Properties predicted by machine learning:

Q: What does ML-r2SCAN+rVV10 with HSE06 band edges give for the Cu₃Sn(100)/CaMoO₄(001) interface (remark: this method failed a lab check)?
A: The electron barrier is 0.6 eV.

Q: What does ML-r2SCAN+rVV10 with HSE06 band edges give for the Ti₂AlC(0001)/hexagonal Si₃N₄(10-10) interface (remark: this method failed a lab check)?
A: The electron barrier is 3.0 eV.

Task: estimate the ML-r2SCAN+rVV10 with HSE06 band edges result for P63/mmc Ti2InN(0001) on P-6m2 GaSe(0001) (remark: this method failed a lab check).
Answer: electron barrier 1.2 eV

Task: estimate the ML-r2SCAN+rVV10 with HSE06 band edges result for the Pt(100)/AlSb(110) interface (remark: this method failed a lab check).
Answer: electron barrier 1.0 eV